Machine-learning estimates, not calculations

Compound; Case; Theory; Result
monoclinic HfO2; extra Na atom between lattice sites as a nearest neighbour of the Y_Hf substitutional defect; ML-estimated HSE06; stabilization energy of the pair in Y_Hf(-1) + Na_i(-1) → Y_Hf–Na_i(-2) 0.02 eV
wurtzite ZnO; Fe on interstitial sites [+3]; surrogate HSE06; rate-limiting migration barrier 0.91 eV
β-Ga2O3; single Fe atom replacing Ga next to the Ni_i defect; estimated HSE06; binding energy (positive if they attract) (Fe_Ga(0) + Ni_i(+1) → Fe_Ga–Ni_i(+1)) 0.3 eV
zinc-blende InP; first-neighbour pair formed by substitutional C on the P site and one Na atom in an interstitial position; ML-HSE06; association energy for C_P(-1) + Na_i(+1) → C_P–Na_i(0) 0.39 eV